Estimates for ideal, clean interfaces

RuAl(100) on Sn(110) | ML-r²SCAN+rVV10 | work of interfacial separation 4 J/m2
Cr(110) coating on orthorhombic perovskite-type LaInO3(010) | ML-r²SCAN+rVV10 (remark: this method failed a lab check: a work of adhesion's change between two substrates) | work of separation (WoS) 3 J/m2
Fd-3m LaRu2(110) on P-4m2 Si3Ge(112) [diamond structure (110)] | ML-r²SCAN+rVV10 (remark: this method failed a lab check: work of separation) | work of interfacial separation 3.6 J/m2
Fm-3m NbC(100) on Fm-3m CdF2(110) | ML-r²SCAN+rVV10 (remark: this method failed a lab check: work of separation) | work of interfacial separation 1.3 J/m2
Cu(111) coating on β-NaFeO2-type LiGaO2(010) | ML-r²SCAN+rVV10 (remark: this method failed a lab check: a work of adhesion's change between two substrates) | work of separation (WoS) 1.3 J/m2
SmRh(110) on AlInAs2(001) [zincblende (100)] | ML-r²SCAN+rVV10 (remark: this method failed a lab check: work of separation) | work of interfacial separation 1.8 J/m2
CaSe(100) on Ag2SiS3(001) | ML-r²SCAN+rVV10 | work of interfacial separation 0.5 J/m2
HfTe2(0001) on BaS3(101) | ML-r²SCAN+rVV10 (remark: this method failed a lab check: work of separation) | work of interfacial separation 0.3 J/m2
Zr3AlN(021) on FePd(101) | ML-r²SCAN+rVV10 | work of interfacial separation 3.8 J/m2